At the ML-r2SCAN meta-GGA level, Y3NiAlS7(11-20) [P63] (from the bulk band edges) shows an ionization potential (IP) of 4.59 eV. At the ML-HSE06 hybrid DFT level, Ca5As4P4(110) [C2/m] (from the bulk band edges) shows an ionization potential (IP) of 4.32 eV. According to ML-HSE06 hybrid DFT, MgB50C2(001) [P-42m] (from the bulk band edges) has an ionization potential (IP) of 5.66 eV. At the ML-r2SCAN meta-GGA level, MgPt(CN)4(100) [P42/mcm] (from the bulk band edges) shows an ionization potential (IP) of 7.85 eV. At the ML-r2SCAN meta-GGA level, the (001) surface of CaSc2Si3S10 [P21/m] (from the bulk band edges) shows an ionization potential (IP) of 6.75 eV. According to ML-r2SCAN meta-GGA, Rb3Ge4Te4Mo2Au(100) [P21/c] (from the bulk band edges) has an ionization potential (IP) of 3.56 eV. At the ML-HSE06 hybrid DFT level, Ca2PtO4(001) [Pnma] (from the bulk band edges) shows an ionization potential (IP) of 5.47 eV. At the ML-HSE06 hybrid DFT level, LaAsO3(11-20) [R3m] (from the bulk band edges) shows an ionization potential (IP) of 6.41 eV. According to ML-HSE06 hybrid DFT, Ba3CoPu2O9(10-12) [P-3m1] (from the bulk band edges) has an ionization potential (IP) of 5.81 eV. At the ML-r2SCAN meta-GGA level, GaTaO4(001) [C2/m] (from the bulk band edges) shows an ionization potential (IP) of 7.36 eV. At the ML-r²SCAN+rVV10 level, PtTiS4(210) [P4122] (from the bulk band edges) shows an ionization potential (IP) of 6.05 eV. According to ML-r²SCAN+rVV10, the (101) surface of CaZn3Te4 [I-42m] (from the bulk band edges) has an ionization potential (IP) of 5.41 eV. According to ML-r2SCAN meta-GGA, AgGaS2(10-13) [P63/mmc] (from the bulk band edges) has an ionization potential (IP) of 5.99 eV. At the ML-HSE06 hybrid DFT level, Tm(SeO3)Br(001) [Pnma] (from the bulk band edges) (remark: 4f levels left out) shows an ionization potential (IP) of 8.12 eV. According to ML-r²SCAN+rVV10, La3BeCr2S8(11-20) [P63] (from the bulk band edges) has an ionization potential (IP) of 3.86 eV. According to ML-r2SCAN meta-GGA, B2O3(10-11) [R-3c] (from the bulk band edges) has an ionization potential (IP) of 9.05 eV. According to ML-r2SCAN meta-GGA, YPdRuO5(001) [P2/m] (from the bulk band edges) has an ionization potential (IP) of 5.63 eV. According to ML-r²SCAN+U, the (130) surface of Cd2Mn3O8 [C2/m] (from the bulk band edges) has an ionization potential (IP) of 6.83 eV. According to ML-HSE06 hybrid DFT, the (001) surface of KLiMoO2F4 [P4/nmm] (from the bulk band edges) has an ionization potential (IP) of 8.74 eV. According to ML-r2SCAN meta-GGA, the (023) surface of Sr3Sn2O7 [Cmcm] (from the bulk band edges) has an ionization potential (IP) of 5.37 eV. At the ML-HSE06 hybrid DFT level, BiPO4(001) [P21/c] (from the bulk band edges) shows an ionization potential (IP) of 8.53 eV. According to ML-r²SCAN+U, ScInO3(100) [Pnma] (from the bulk band edges) has an ionization potential (IP) of 6.68 eV. According to ML-HSE06 hybrid DFT, Sn3SiO4F2(010) [Pnma] (from the bulk band edges) has an ionization potential (IP) of 5.84 eV. According to ML-HSE06 hybrid DFT, the (021) surface of Cs3WO2Cl4 [C2/c] (from the bulk band edges) has an ionization potential (IP) of 4.65 eV. According to ML-r2SCAN meta-GGA, the (001) surface of C5H4 [Pm] (from the bulk band edges) has an ionization potential (IP) of 4.71 eV. At the ML-HSE06 hybrid DFT level, Sc2O2Se(10-10) [P-3m1] (from the bulk band edges) shows an ionization potential (IP) of 5.95 eV. At the ML-r2SCAN meta-GGA level, NaLi3BaB6O12(01-3) [P-1] (from the bulk band edges) shows an ionization potential (IP) of 6.28 eV. At the ML-HSE06 hybrid DFT level, MnPSe4·H2Se(111) [C2/c] (from the bulk band edges) shows an ionization potential (IP) of 5.79 eV. According to ML-HSE06 hybrid DFT, SmZrO3F(010) [C2/m] (from the bulk band edges) (remark: 4f levels left out) has an ionization potential (IP) of 6.89 eV. According to ML-r2SCAN meta-GGA, GdTaO4(11-1) [P2/c] (from the bulk band edges) has an ionization potential (IP) of 7.44 eV. According to ML-HSE06 hybrid DFT, Fe7Sb4O8F12(010) [Pmn21] (from the bulk band edges) has an ionization potential (IP) of 5.31 eV. At the ML-HSE06 hybrid DFT level, CaV3O8(001) [P21/m] (from the bulk band edges) shows an ionization potential (IP) of 7.41 eV.